At the ML-r2SCAN with HSE06 band edges level, an YZn/GaN (0001) Schottky junction (remark: this method failed a lab check) shows an n-SBH of 0.82 eV.
According to ML-HSE06, SrPdO3 in Pnma has a predicted energy gap of 1.40 eV.
According to ML-r2SCAN with HSE06 band edges, Ni2In3 on 3C-SiC(110) (remark: this method failed a lab check) has an n-SBH of 0.71 eV.
At the ML-r2SCAN+U and HSE06 level, V2OCl4 in R-3 shows an optical permittivity ε_opt of 3.82.